Formula & Space group & System & Theory & Result \\
\hline
DyCr2Si2(110) slab & I4/mmm & - & ML-r2SCAN & hydrogen adsorption energy calculated with the r²SCAN functional -0.61 eV \\
tetragonal TaHfN$_{2}$ (110) surface & P4/mmm & - & ML-RPBE & adsorption energy of atomic hydrogen at the GGA-RPBE level -0.49 eV \\
Pt3AlMn4 & I4/mmm & (114) surface & ML-RPBE & adsorption energy of atomic sulfur at the GGA-RPBE level -1.57 eV \\
orthorhombic WCuZn$_{2}$N$_{4}$ (010) surface & Pmn2$_{1}$ & - & an ML model of the study of adsorption in HSE06+D4 (starting from r²SCAN's structures) & HSE06+D4 adsorption energy of hydrogen -1.05 eV \\
Li2AcAu9 & P4/mbm & (221) surface & ML-r2SCAN & hydrogen adsorption energy calculated with the r²SCAN functional -0.13 eV \\
Ni3Ti(PO4)4 & P-31m & (2-1-12) surface & ML-r2SCAN & energy of adsorption of NH$_{3}$ (r²SCAN meta-GGA) -1.70 eV \\
tetragonal TiHf$_{2}$O$_{6}$ (110) surface & P4$_{2}$/mnm & - & an ML model of the study of adsorption in HSE06+D4 (starting from r²SCAN's structures) & HSE06+D4 adsorption energy of fluorine 0.88 eV \\
Sm2FeHf3(0001) slab & P63/mmc & - & ML-RPBE & adsorption energy of atomic nitrogen at the GGA-RPBE level -2.49 eV \\